Machine-learning estimates, not calculations

monoclinic ZrO2 [P21/c], Al on Zr's site next to Na on Zr's site / surrogate HSE06 / pair binding energy (energy released on pairing) for Al_Zr (q = -1) + Na_Zr (q = +1) → (Al_Zr-Na_Zr) (q = 0): 1.46 eV